Approximate values: calculated results with some random noise added.

The approximate r2SCAN+rVV10 with HSE06 band edges functional places the hole barrier from the film into the substrate for the R3̄m MgCN₂ (011̄2)/Pnma SrCaGe (001) interface at about -2.81 eV.
Q: What is the approximate r2SCAN metastable ε(0/-) − Ev for a phosphorus dopant on a silicon site next to a phosphorus dopant on a silicon site in disilicon dinitride oxide (Si₂N₂O) (Cmc2₁, orthorhombic)? A: about 5.0 eV.
If you need the migration barrier in all three dimensions for Mn migration by the interstitial mechanism in GaSb (F-43m, zinc-blende, charge +1, unpaired electrons: 4), approximate HSE06 gives about 0.31 eV.
Using approximate HSE06, we find that the metastable Ec − ε(-/2-) for an yttrium dopant on a zirconium site next to a lanthanum dopant on a hafnium site in ordered Hf₀.₅Zr₀.₅O₂ (Pc, monoclinic, ordered alloy) is 4.7 eV.
If you need the ε(-/2-) − Ev for an yttrium dopant on an aluminum site next to a titanium dopant on an aluminum site in α-alumina (R3̄c, rhombohedral), approximate PBE0 gives about 8.23 eV.
